Machine-learning estimates, not calculations

| Crystal | Theory | Remark | Separation work [J m⁻²] |
|---|---|---|---|
| YGe(010)/CaCrO4(101) | ML-predicted r2SCAN+rVV10 | this method failed a lab check: work of separation | 2.18 |
| Cmcm ScGe(111) on Cmce CoGe2(201) | ML-predicted r2SCAN+rVV10 | - | 2.06 |
| SrMg2N2(0001)/RbTbSe2(0001) | ML-predicted r2SCAN+rVV10 | - | 0.24 |
| LaZn5(0001)/Sc2O2S(0001) | ML-predicted r2SCAN+rVV10 | this method failed a lab check: work of separation | 0.79 |